Within ML-r2SCAN with HSE06's shift, amorphous germanium lanthanum oxynitride (La/(Ge+La) = 0.42, N/(N+O) = 0.39) (remark: a learned potential made the glass; this method failed a lab check) is found to have an estimated optical band gap (Tauc) of 3.55 eV. Within ML-DFT-r2SCAN, the (100) surface plane of intermetallic Ni3Ga3Cu2 (Cmcm) is found to have a workfunction of 4.68 eV. Within ML-DFT-r2SCAN, the a-ZrO2–AlLa interface (remark: a learned potential made the glass; this method failed a lab check) is found to have an effective work function (EWF) of 3.57 eV. The (023) surface plane of rubidium copper uranium selenide RbCuUSe3 (Cmcm) (from the bulk band edges) was studied in ML-r2SCAN+rVV10, where its E_vac − E_VBM equals 4.35 eV. intermetallic Mn3Cr3Ni2Mo4 (P2/m) was studied in ML-DFT-r2SCAN, where its electron-phonon resistivity at 300 K equals 69 micro-ohm cm. The (001) surface of NiCo3N2 (P1) was studied in ML-r2SCAN+rVV10, where its surface energy equals 1.47 J/m^2. Within an ML model of the study of adsorption in HSE06+D4 (starting from r2SCAN's structures), the (121) surface plane of iron chromium oxide FeCrO3 (Pnma) is found to have an energy of adsorption of OH from the D4-corrected HSE06 hybrid functional of -0.15 eV. Within ML-DFT-r2SCAN, the scandium copper phosphide Sc6CuP2 (P-62m) is found to have a formation enthalpy of -0.81 eV/atom. Within ML-r2SCAN+rVV10 with HSE06 band edges, the Cr vacancy in thallium chromium sulfide TlCr3S5 (C2/m) (remark: further charges may be stable) is found to have a trap level E_t − E_v (1−/0) of 0.54 eV. A dilute Bi solute in Sc (P63/mmc) was studied in ML-DFT-r2SCAN, where its enthalpy of solution from the pure element equals -1.61 eV. Within ML-RPBE, the (001) surface plane of NiYBN (P4/nmm) is found to have a RPBE ΔE_ads(*O) of -0.64 eV. Ba(110) on Ca-ended CaZrO3(010) (orthorhombic perovskite structure) was studied in ML-r2SCAN+rVV10 with HSE06 band edges, where its φ_Bn equals 0.79 eV.